A fitted model's guesses for possibly hypothetical materials (not simulated directly):

ML-r2SCAN meta-GGA gives amorphous SiO2/HfO2 with an oxide layer of 50% Dy and 50% V (remark: a learned potential made the glass; this method failed a lab check; the HfO2 is largely crystalline) a threshold voltage shift of -0.222 V.
ML-r2SCANh predicts that CaMg3Sc8Sn4O24 in Amm2 has an ε(0) of 14.7.
ML-r2SCAN meta-GGA gives Ni13B2 in P-1 an unscreened plasma frequency of 3.53 eV.
ML-HSE06 hybrid DFT predicts that Mg incorporated on the La sublattice in AgLaSrSe$_{2}$S in No. 63 (remark: further charges may be stable) has an acceptor ionization energy (0/-1) of 0.27 eV.